Approximate values: calculated results with some random noise added.

The short answer is that the approximate r²SCAN acceptor level (0/-) above E$_v$ for Mg substituting for B next to the N vacancy in hexagonal BN is about 3.64 eV.
At the approximate r²SCAN level, the donor level (+/0) above E$_v$ for Cl substituting for C next to a F interstitial in 4H-SiC is about 2.6 eV.
Approximate r²SCAN predicts the double acceptor level (-/2-) above E$_v$ for the O vacancy next to the O vacancy in α-Al$_2$O$_3$ (R$\bar{3}$c) to be 6.63 eV.
Modelling Ti substituting for Hf next to a N interstitial in baddeleyite-type HfO$_2$ (remark: Ti_Hf–N_i(-3) can rearrange into a lower defect; Ti_Hf–N_i can rearrange into a lower defect) with approximate HSE06, one finds that the transition level (-/3-) above E$_v$ is about 3.8 eV.
According to approximate r²SCAN, the donor level (+/0) above E$_v$ for Mg substituting for Al next to a Cu interstitial in alpha-Al$_2$O$_3$ (remark: Mg_Al–Cu_i can rearrange into a lower defect) equals about 2.61 eV.
System: Mg substituting for Al next to N substituting for O in theta-Al$_2$O$_3$ (C2/m); functional: approximate HSE06; double donor level (2+/+) above E$_v$: 0.7 eV.
The approximate HSE06 functional places the donor level (+/0) above E$_v$ for Ti substituting for Ga next to the Ga vacancy in β-Ga$_2$O$_3$ (C2/m) at 0.43 eV.
For the triple acceptor level (2-/3-) above E$_v$ of Ga vacancy in β-Ga2O3 (C2/m) (remark: the host may rearrange around v_Ga(-2); v_Ga can rearrange into a lower defect), approximate HSE06 yields 1.73 eV.
In the approximate PBE0 description of Mg on B's site next to a vacancy of B in BN (F-43m) (remark: Mg_B–v_B(-4) may not be converged; Mg_B–v_B can rearrange into a lower defect), the transition level (3-/4-) above E$_v$ is 5.83 eV.
The value we adopt for the approximate HSE06 double acceptor level (-/2-) above E$_v$ of Ti substituting for Al next to a H interstitial in AlN is 5.22 eV.
Our approximate r²SCAN estimate of the transition level (+/-) above E$_v$ for Be substituting for Ga next to Be substituting for Ga in GaN (remark: the host may rearrange around Be_Ga–Be_Ga(+1)) is 0.3 eV.
Based on approximate PBE0, the double acceptor level (-/2-) above E$_v$ for O substituting for N next to Si substituting for Al in AlN (remark: at or just beyond a band edge in HSE06) is estimated at 6.11 eV.
Here the transition level (+/-) above E$_v$ for a substitutional C dopant next to a Na interstitial in Si (remark: the host may rearrange around C_Si–Na_i(-1)) is given by approximate r²SCAN as about 0.35 eV.
Next is Hf substituting for Si next to a Cu interstitial in alpha-quartz SiO$_2$ (P3$_2$21), where approximate HSE06 puts the double donor level (2+/+) above E$_v$ at about 1.12 eV.
Applied to Al on B's site next to Si on B's site in h-BN (P63/mmc), approximate r²SCAN gives the donor level (+/0) above E$_v$ as about 2.83 eV.
In this work, the acceptor level (0/-) above E$_v$ for La substituting for Zr next to N substituting for O in zircon-type ZrSiO$_4$ at the approximate HSE06 level is about 2.4 eV.
Approximate HSE06 | F substituting for O next to Ti substituting for Zr in monoclinic ZrO$_2$ (P2$_1$/c) | acceptor level (0/-) above E$_v$ | 4.49 eV
